Estimates, from a fitted model

Columns: ML-estimated average volume per atom [Å³]; ML-estimated bulk modulus [gigapascals]; ML-estimated Young's modulus [GPa]
Cd3Te2IBr: 33.7 21.7 26
Cs3Sb4HS4O20: 16.65 23.6 34
Ta0.97Nb0.03S: 16.23 171 220
YTiAsO6: 11.76 150 190
Ru4Cd3CaO12: 11.44 203 180
V3P4O14: 11.11 73 140
N22H13: 9.85 9.3 15
TeN2O8: 13.50 17.2 31